Neural-network predictions for possibly hypothetical materials (not first-principles results).

With ML-r²SCAN with HSE06's shift, we obtain for amorphous Te0.59In0.32Zr0.09 (remark: a learned potential made the glass; this method failed a lab check) an estimated Tauc gap of 1.0 eV.
With ML-r²SCAN with HSE06's shift, we obtain for amorphous C59Ti41 oxide (remark: a learned potential made the glass; this method failed a lab check) an estimated Tauc gap of 4.2 eV.